A fitted model's guesses for real and hypothetical materials (not simulated directly)

Ta0.68Bi0.17Hf0.15Ox glass
functional: ML-r2SCAN meta-GGA
remark: a learned potential made the glass
static dielectric constant ε0: 20.5

amorphous Zn77In14Sn9 oxide
functional: ML-r2SCAN meta-GGA
remark: a learned potential made the glass
static dielectric constant ε0: 13.6

Te0.49Ag0.34Ge0.17 glass
functional: ML-r2SCAN meta-GGA
remark: a learned potential made the glass
static dielectric constant ε0: 27.3

amorphous Si70Ba25Mn5 oxynitride with 19% N
functional: ML-r2SCAN meta-GGA
remark: a learned potential made the glass
static dielectric constant ε0: 8.6

Te0.38Ge0.37As0.14Sb0.11 glass
functional: ML-r2SCAN meta-GGA
remark: a learned potential made the glass
static dielectric constant ε0: 30.2

hafnium zirconium titanium oxide glass (Zr/(Hf+Zr+Ti) = 0.11, Ti/(Hf+Zr+Ti) = 0.05)
functional: ML-r2SCAN meta-GGA
remark: a learned potential made the glass
static dielectric constant ε0: 20.2

Ti0.63Hf0.27Ba0.1Ox glass
functional: ML-r2SCAN meta-GGA
remark: a learned potential made the glass
static dielectric constant ε0: 23.7

amorphous Al68B28Si4 oxynitride with 28% N
functional: ML-r2SCAN meta-GGA
remark: a learned potential made the glass
static dielectric constant ε0: 7.7

amorphous Si73Zr27 oxynitride with 82% N
functional: ML-r2SCAN meta-GGA
remark: a learned potential made the glass
static dielectric constant ε0: 12.9

barium boron silicon oxynitride glass (Ba0.44B0.42Si0.14O0.822N0.352)
functional: ML-r2SCAN meta-GGA
remark: a learned potential made the glass
static dielectric constant ε0: 11.0

La0.73Al0.21Zr0.06Ox glass
functional: ML-r2SCAN meta-GGA
remark: a learned potential made the glass
static dielectric constant ε0: 23.1

Hf0.53Al0.35W0.12Ox glass
functional: ML-r2SCAN meta-GGA
remark: a learned potential made the glass
static dielectric constant ε0: 14.4

silicon gallium oxynitride glass (Si0.73Ga0.27O1.38N0.324)
functional: ML-r2SCAN meta-GGA
remark: a learned potential made the glass
static dielectric constant ε0: 6.08

Ge0.61Se0.15Si0.14Te0.1 glass
functional: ML-r2SCAN meta-GGA
remark: a learned potential made the glass
static dielectric constant ε0: 20.0

Ba0.38Zn0.31Hf0.31Ox glass
functional: ML-r2SCAN meta-GGA
remark: a learned potential made the glass
static dielectric constant ε0: 15.0

bismuth zirconium oxynitride glass (Bi0.55Zr0.45O0.546N0.786)
functional: ML-r2SCAN meta-GGA
remark: a learned potential made the glass
static dielectric constant ε0: 30.2

Zn0.67Hf0.21In0.12Ox glass
functional: ML-r2SCAN meta-GGA
remark: a learned potential made the glass
static dielectric constant ε0: 15.2

Se0.82Sb0.11Ge0.07 glass
functional: ML-r2SCAN meta-GGA
remark: a learned potential made the glass
static dielectric constant ε0: 11.7

In0.77Zn0.14Mg0.09Ox glass
functional: ML-r2SCAN meta-GGA
remark: a learned potential made the glass
static dielectric constant ε0: 15.3

Hf0.85Ba0.1La0.05Ox glass
functional: ML-r2SCAN meta-GGA
remark: a learned potential made the glass
static dielectric constant ε0: 18.2

amorphous Te41Si37Nb22 oxide
functional: ML-r2SCAN meta-GGA
remark: a learned potential made the glass
static dielectric constant ε0: 13.2

Te0.4Hf0.27Nb0.19Ta0.14Ox glass
functional: ML-r2SCAN meta-GGA
remark: a learned potential made the glass
static dielectric constant ε0: 18.8

As0.51S0.3Al0.19 glass
functional: ML-r2SCAN meta-GGA
remark: a learned potential made the glass
static dielectric constant ε0: 12.1

boron silicon oxynitride glass (B0.8Si0.2O0.64N0.64)
functional: ML-r2SCAN meta-GGA
remark: a learned potential made the glass
static dielectric constant ε0: 4.69